Estimates, from a fitted model

Columns: ML-estimated band gap [eV]; ML-estimated bulk modulus [GPa]
CsPr2Ag3Se5 1.7 42.1
AgC3N4H5.95F0.05Cl (Pnma) 4.0 15.3
Nd3InSe6 1.4 66
CeScSe2O 1.4 84
Ba2CoAg2(SeS)2 1.4 48.0
Na2CaP2S6 (Pna21) 3.6 28.6
K3I9Sb2 2.0 12.6
Cs4BAs3Se7 1.9 13.5
La3CaCr3S10 1.2 84
InSb0.4P0.6 0.60 60
BaTlB3O7 3.0 60
Dy3Al0.5Ge0.04Si0.96O7 6.1 149
Ba2Sb2S3O2 2.4 34.0
Bi3Li2I2 0.66 20.9
SbS3 1.9 18.0
GaSb0.16As0.84 1.0 71